Output of a DFT surrogate for possibly hypothetical materials (not first-principles results).

ML-DFT-r2SCAN predicts that a dilute solid solution of silver in body-centered tetragonal In has a ΔH_sol (elemental solute reference) of 0.3 eV.
ML-DFT-r2SCAN predicts that a film of Cu3Au on amorphous HfO2, with 2 interfacial O atoms per nm² (remark: a learned potential made the glass; this method failed a lab check) has an effective work function (EWF) of 4.9 eV.